Estimates from a network trained on simulations for known or invented materials.

With ML-HSE06+SOC, we obtain for the In0.6875Ga0.3125As0.875Sb0.125/InxAl1−xSb (x = 0.25) heterojunction grown on GaP0.0625Sb0.9375(001) (remark: this method failed a lab check) a hole barrier from the first layer into the second of -0.3 eV.
With ML-HSE06+SOC, we obtain for the In0.625Al0.0625Ga0.3125P/In0.125Ga0.875As0.9375P0.0625 heterojunction grown on AlAs0.125P0.875(001) (remark: this method failed a lab check) a hole barrier from the first layer into the second of -0.5 eV.
With ML-HSE06+SOC, we obtain for Ge/Si0.71875Ge0.25Sn0.03125 on Si0.25Ge0.75(001) (remark: this method failed a lab check) a hole barrier from the first layer into the second of 0.5 eV.
With ML-HSE06+SOC, we obtain for the GaSb/InxAl1−xAs (x = 0.4375) heterojunction grown on InP(001) (remark: this method failed a lab check) a hole barrier from the first layer into the second of 1.2 eV.